At the ML-HSE06 + spin-orbit coupling level, GaP0.4375As0.5625/Ga0.8125Al0.1875P, pseudomorphic on In0.0625Al0.9375P(001) (remark: this method failed a lab check) shows a valence band discontinuity ΔE_v (positive if higher in GaAs0.5625P0.4375) of 0.47 eV.
At the ML-HSE06 + spin-orbit coupling level, ZnSe/Ga0.1875Al0.8125Sb, pseudomorphic on MgSe(001) (remark: this method failed a lab check) shows a valence band discontinuity ΔE_v (positive if higher in ZnSe) of -1.37 eV.
At the ML-HSE06 + spin-orbit coupling level, Ga0.875In0.125As/AlAs, pseudomorphic on ZnSe(110) (remark: this method failed a lab check) shows a valence band discontinuity ΔE_v (positive if higher in In0.125Ga0.875As) of 0.64 eV.
At the ML-HSE06 + spin-orbit coupling level, In0.875Al0.125As0.625P0.375/Al0.5In0.5As, pseudomorphic on InP(001) (remark: this method failed a lab check) shows a valence band discontinuity ΔE_v (positive if higher in In0.875Al0.125As0.625P0.375) of 0.11 eV.
At the ML-HSE06 + spin-orbit coupling level, Si0.125Ge0.875/GaAs on GaAs(001) (remark: this method failed a lab check) shows a valence band discontinuity ΔE_v (positive if higher in Si0.125Ge0.875) of 0.48 eV.
At the ML-HSE06 + spin-orbit coupling level, GaSb/Mg0.125Zn0.875Te, pseudomorphic on ZnTe(110) (remark: this method failed a lab check) shows a valence band discontinuity ΔE_v (positive if higher in GaSb) of 0.87 eV.
At the ML-HSE06 + spin-orbit coupling level, In0.6875Al0.0625Ga0.25P/In0.5Al0.5As0.3125P0.6875, pseudomorphic on GaAs(001) (remark: this method failed a lab check) shows a valence band discontinuity ΔE_v (positive if higher in In0.6875Al0.0625Ga0.25P) of 0.07 eV.
At the ML-HSE06 + spin-orbit coupling level, Ga0.125Al0.875P/AlP0.8125As0.1875, pseudomorphic on GaP(001) (remark: this method failed a lab check) shows a valence band discontinuity ΔE_v (positive if higher in Al0.875Ga0.125P) of -0.11 eV.